an ML model of a dielectric-dependent hybrid+SOC predicts that SrTiO$_{3}$/LaAl$_{0.25}$Sc$_{0.75}$O$_{3}$ on LaAlO$_{3}$(001) (remark: this method failed a lab check) has an E$_{c}$(LaAl$_{0.25}$Sc$_{0.75}$O$_{3}$) - E$_{c}$(SrTiO$_{3}$) of 2.58 eV.

ML-r²SCAN+rVV10 predicts that NbSe$_{6}$V$_{2}$ (C2/m) has an incompressibility of 36.5 GPa.

an ML model of the study of adsorption in HSE06+D4 (starting from r²SCAN's structures) predicts that Be$_{3}$Rh(1 1 1) (Pmma) has an energy of adsorption of OH from the D4-corrected HSE06 hybrid functional of -1.96 eV.

ML-HSE predicts that the (22-1) surface of Ag2F5 (P-1) (from the bulk band edges) has an ionization energy of 9.31 eV.

ML-r²SCAN with HSE06 band edges predicts that Na on Ca's site in Ca3Al2As4 (C2/c) (remark: further charges may be stable) has a (0/−1) CTL above the VBM of 0.00 eV.

ML-r²SCAN predicts that Y and Si on each other's sites in CsS$_{4}$SiY (P2$_{1}$2$_{1}$2$_{1}$) (charge: 0) has a close anti-site pair energy of 3.09 eV.

ML-r²SCAN predicts that amorphous As-S-Te (28 at.% S and 27 at.% Te, balance As) (remark: a learned potential made the glass) has a DC dielectric constant of 15.7.

ML-r²SCAN gives Ga7BP8 (Cm) an average linear thermal expansion coefficient at 300 K of 5.4 10⁻⁶/K.